Estimates, from a fitted model

For each compound: ML-estimated a-axis lattice constant [Å]; ML-estimated Debye characteristic temperature [kelvin]; ML-estimated atomic volume Ω [Å³]
PrOF [P4/nmm] 3.953 383 15.23
Ba4V3Si20 [Pm-3n] 9.51 427 19.03
CePPd3 [Pm-3m] 4.895 224 17.60
Ge0.74V0.21Se0.25O1.75 [P42/mnm] 7.32 368 14.46
Cu1.794Li0.156Zn1.1Sn0.96Se4 [I-4] 5.694 245 22.9
TiPd2Al [Fm-3m] 6.082 258 14.91
Rb6SeI4 [P4/mnc] 10.97 119 46.4
NaWF5 [I41/a] 7.78 244 15.20
Rb0.5K0.5SrCO3F [P-6m2] 5.440 339 16.25
NaNGe [P4/nmm] 3.274 446 14.82
GdCo [Pm-3m] 3.534 238 19.93
Sc0.75Mg0.25Cd [Fm-3m] 5.544 278 21.6
AsNO3 [I4/mcm] 7.87 284 14.68
Zn3InHS4 [I4/mcm] 7.33 264 20.2
CrN2 [R-3m] 3.086 999 7.91
Tm3Bi5O12 [I-43m] 10.53 286 15.64
CsAlP2S6 [R3] 10.93 204 26.1
KCl0.9Br0.1 [Fm-3m] 7.10 221 31.7
Rb5GdCu2B12O24 [Pn-3] 12.03 385 12.84
Li2Fe3TiO8 [Fd-3m] 7.82 586 10.21
RhInPd [P-62m] 4.727 248 15.83
La3Sb5O12 [I-43m] 10.89 297 17.18
Tl0.06K2.94B12H12I [R-3m] 10.12 335 12.26
Nb1.74Ti0.26AlC [P63/mmc] 3.183 560 14.26
LiErEuH2O2 [I4/mmm] 3.768 367 12.27
Cu0.43Zn0.57Cr2S4 [Fd-3m] 10.48 370 17.46
Ba3Ge2S7 [P42/mnm] 9.35 220 27.2
Gd0.04Y0.96Ni3 [R-3m] 5.133 344 14.56
Co19.07Ge3.93B6 [Fm-3m] 7.08 451 9.96
BaPdPb [P63/mmc] 7.68 148 29.1
Tl2LiLaCl6 [Fm-3m] 9.54 156 27.9
CdTe2O4 [P-421c] 9.01 226 16.20